## ScV4O10 (space group Cm)
ML-r2SCAN+U results
single-crystal elastic constant C12: 93 GPa

## ordered Ga0.5In0.5Bi (space group I-4)
ML-r2SCAN+rVV10 results
single-crystal elastic constant C11: 62 GPa

## Ge14H16CdBr4N2 (space group P21/c)
ML-r2SCAN+rVV10 shifted to the HSE06 gap results
Δn(λ → ∞): 0.14

## CsAl7O10(OH)2 (space group C2/c)
ML-r2SCAN meta-GGA results
single-crystal elastic constant C11: 221 GPa

## Mg6TiSn3O14 (space group P63/m), at 300 K
ML-r2SCAN meta-GGA results
median heat-carrier lifetime: 18 ps

## NbAu2 (11-20) grown on MoO3 (100)
ML-r2SCAN+rVV10 results
minimum interfacial distance: 1.9 angstrom

## DyCoAs (space group Pnma)
ML-r2SCAN meta-GGA results
Debye temp.: 341 K

## Ca3AcRhO6 (space group R-3c)
ML-r2SCAN and HSE06 results
sum of infrared (IR) band intensities: 7376 km/mol

## BaAl4O7 (space group Pnma), Eu on Ba's site
ML-r2SCAN with HSE06 band edges results
remark: further charges may be stable
(+/0) level's depth below the conduction band minimum: 3.5 eV

## AcTi2N3 (space group P-3m1), neutral N-site vacancy (V(N))
ML-r2SCAN meta-GGA results
change in total cell magnetization due to one vacancy: 0.00 μB

## ScIrAl6 (space group P4/mmm)
ML-r2SCAN meta-GGA results
ε_2^inter(1.25 eV): 28

## C3H3MnAgO6 (space group P213)
ML-r2SCAN+U+rVV10 and HSE06 results
hydrostatic charge coefficient d_h (absolute value): 0.5 pC/N

## Pm-3m YMg(100) on Pnma Ca2Si(100)
ML-r2SCAN+rVV10 results
minimum interfacial distance: 2.9 angstrom

## Ca8Sn2BPd4 (space group C2/m)
ML-r2SCAN meta-GGA results
lowest plasmon energy: 11 eV

## Mg8Sn4Pt15 (space group I41/acd)
ML-r2SCAN meta-GGA results
hyperbolic bandwidth: 0.00 eV

## Mg2MnAsO6 (space group P1)
ML-r2SCAN+U shifted to the HSE06 gap results
estimated E_onset − E_g: 0.12 eV

## Zn5Si2Al (space group Pbam)
ML-r2SCAN meta-GGA results
ε_2^inter(1.5 eV): 22

## ordered YTe0.5S0.5 (space group R-3m)
ML-r2SCAN+rVV10 results
ε_2^inter(3 eV): 3.9

## Zr3Ru2Rh (space group P4/mmm)
ML-r2SCAN meta-GGA results
ε_2^inter(0.5 eV): 60

## Sc2OAl (space group P4/mmm)
ML-r2SCAN meta-GGA results
E: 159 GPa

## RuGe2 (space group Cmce)
ML-r2SCAN+rVV10 results
total density of states (TDOS) at E_F: 0.12 per eV per atom

## Sb2Te3 (space group P21/m)
ML-r2SCAN meta-GGA results
E: 33 GPa

## Hf4PbZnC2 (space group P-6m2)
ML-r2SCAN meta-GGA results
ε_2^inter(0.75 eV): 40

## CaRh2Sn4 (space group P4)
ML-r2SCAN meta-GGA results
total density of states (TDOS) at E_F: 0.36 per eV per atom

## Zr4C2PdSe (space group P-6m2)
ML-r2SCAN meta-GGA results
S-wave velocity V_S: 3.2 km/s

## HfPdGa (space group P-62m)
ML-r2SCAN meta-GGA results
longitudinal elastic wave velocity (v_l): 4.7 km/s

## FeSn3Ir29 (space group R32)
ML-r2SCAN meta-GGA results
single-crystal elastic constant C11: 564 GPa

## In4Cu (space group I4/m)
ML-r2SCAN meta-GGA results
universal elastic anisotropy index: 2.2

## Cs4CuCl6 (space group P4/mnc)
ML-r2SCAN+U+rVV10 results
energy gain of the FM state over the most stable alternative spin configuration: -1 meV per magnetic atom

## TbVZn3Si4O14 (space group P-1)
ML-r2SCAN+U results
volumetric mass density: 4.7 g/cm^3

## YCr4Cu8 (space group I4/mmm)
ML-r2SCAN meta-GGA results
product of electrical resistivity ρ and carrier mean free path λ: 25 ×10⁻¹⁶ Ω m²

## ScThO4 (space group Cmmm), at 300 K
ML-r2SCAN+U results
lattice thermal conductivity κ_L for 100 nm grains: 9 W/mK